Estimated by a model fitted to DFT

Within ML-predicted DFT-r2SCAN, the Cl–vacancy pair moving on the C sublattice in silicon carbide (space group P6$_{3}$mc) (4H, +1 charge state) is found to have a migration barrier of 4.1 eV.
The Ga–vacancy pair moving on the O sublattice in titanium dioxide (space group P4$_{2}$/mnm) (rutile, -1 charge state) was studied in ML-DFT-HSE06, where its migration barrier equals 2.41 eV.
Within ML-estimated DFT-r2SCAN, the Nb–vacancy pair moving on the Zn sublattice in zinc selenide (+1 charge state) is found to have a migration barrier of 1.69 eV.
Within estimated DFT-r2SCAN, Si migration by the interstitial mechanism in C (space group Fd-3m) (diamond-cubic, charge -2) is found to have a migration barrier of 4.58 eV.
Within ML-DFT-r2SCAN, interstitial Zr diffusion in gallium antimonide (+1 charge state) is found to have a migration barrier of 1.66 eV.
Within surrogate DFT-r2SCAN, Co migration by the interstitial mechanism in ZrO2 (space group P21/c) (monoclinic, charge +3) is found to have a migration barrier of 3.45 eV.
Interstitial Nb diffusion in germanium (+2 charge state) was studied in surrogate DFT-r2SCAN, where its migration barrier equals 1.53 eV.
Within ML-estimated DFT-HSE06, the Cu–vacancy pair moving on the Hf sublattice in hafnium oxide (space group P2$_{1}$/c) (monoclinic, -6 charge state) is found to have a migration barrier of 2.47 eV.
Interstitial Cl diffusion in strontium titanate (space group I4/mcm) (tetragonal, +3 charge state) was studied in ML-predicted DFT-HSE06, where its migration barrier equals 1.65 eV.
Interstitial Se diffusion in indium oxide (space group Ia$\bar{3}$) (bixbyite, +2 charge state) was studied in ML-predicted DFT-HSE06, where its migration barrier equals 1.41 eV.
Within estimated DFT-r2SCAN, Ge migration by the vacancy mechanism in MgO (space group Fm-3m) (rock-salt, on Mg's site, paired with a vacancy of Mg, charge -2) is found to have a migration barrier of 2.25 eV.
Within ML-DFT-r2SCAN, the Ag–vacancy pair moving on the Si sublattice in cobalt disilicide (space group Fm$\bar{3}$m) (fluorite-type) is found to have a migration barrier of 1.78 eV.
In migration by the interstitial mechanism in Y3Al5O12 (space group Ia-3d) (garnet, charge +1) was studied in estimated DFT-r2SCAN, where its migration barrier equals 0.73 eV.
The Sr–vacancy pair moving on the Al sublattice in aluminum nitride (-4 charge state) was studied in ML-estimated DFT-r2SCAN, where its migration barrier equals 2.92 eV.
Within ML-predicted DFT-r2SCAN, interstitial Se diffusion in zinc telluride (+2 charge state) is found to have a migration barrier of 0.74 eV.
Within ML-DFT-r2SCAN, interstitial Ta diffusion in alumina (space group C2/m) (θ-phase, +1 charge state) is found to have a migration barrier of 0.89 eV.